These calculated values have been blurred a little, so none is exact

[approximate DFT-HSE06] ordered Hf0.5Zr0.5O2 (Pc, no. 7), vacancy–W complex (v_Hf–W_Hf), ordered alloy (remark: W_Hf–v_Hf(-4) may not be converged; W_Hf–v_Hf can rearrange into a lower defect; v_Hf can rearrange into a lower defect; a level of W_Hf–v_Hf may be missing): binding energy of the complex (> 0 is attractive) for W_Hf× + v_Hf′′′′ -> (W_Hf–v_Hf)′′′′ = 0.33 eV
[approximate DFT-HSE06] zinc-blende Si0.5Ge0.5, H–F complex (H_i–F_i), ordered alloy (remark: F_i can rearrange into a lower defect): binding energy of the complex (> 0 is attractive) for neutral defects = 2.06 eV
[approximate DFT-HSE06] zinc-blende GaP (F-43m), S on P's site next to Te on P's site (remark: the host may rearrange around S_P–Te_P(0)): binding energy of the complex (> 0 is attractive) for S_P• + Te_P• + 2 e⁻ -> (S_P–Te_P)× = 0.83 eV
[approximate DFT-HSE06] elemental silicon-I, Fe–Au complex (Fe_i–Au_Si): binding energy of the complex (> 0 is attractive) for neutral defects = 1.08 eV